Surrogate-model predictions

Pm-3m YbPd(111) on P63mc MoN(10-10) by ML-r2SCAN+rVV10 => work of separation 2.7 J/m²
MgCu2-type NdPt2(110)/tetragonal Na2HgO2(110) interface by ML-r2SCAN+rVV10 (remark: this method failed a lab check: work of separation) => work of separation 2 J/m²